Output of a DFT surrogate (not calculations):

At the ML-r2SCAN shifted to the HSE06 gap level, As7CdCs9Ga7H11 (P-4) shows a direct optical absorption onset E_onset at 10 μm⁻¹ of 2.99 eV.
According to ML-r2SCAN+rVV10 shifted to the HSE06 gap, At7Fr2P (Fm-3m) has a direct optical absorption onset E_onset at 10 μm⁻¹ of 1.62 eV.
At the ML-r2SCAN+rVV10 shifted to the HSE06 gap level, KRb2Bi3Te2O4 (P21/c) shows a direct optical absorption onset E_onset at 10 μm⁻¹ of 2.29 eV.
At the ML-r2SCAN shifted to the HSE06 gap level, MgZrF6 (Cmme) shows a direct optical absorption onset E_onset at 10 μm⁻¹ of 9.21 eV.
At the ML-r2SCAN+rVV10 shifted to the HSE06 gap level, Cl6KRbRu (Cmcm) shows a direct optical absorption onset E_onset at 10 μm⁻¹ of 2.63 eV.
According to ML-r2SCAN+rVV10 shifted to the HSE06 gap, AgS2Y (R-3m) has a direct optical absorption onset E_onset at 10 μm⁻¹ of 3.83 eV.
At the ML-r2SCAN shifted to the HSE06 gap level, Sr2WO5 (C2/c) shows a direct optical absorption onset E_onset at 10 μm⁻¹ of 4.67 eV.
According to ML-r2SCAN+rVV10 shifted to the HSE06 gap, F14Hg9O2 (P-3) has a direct optical absorption onset E_onset at 10 μm⁻¹ of 3.95 eV.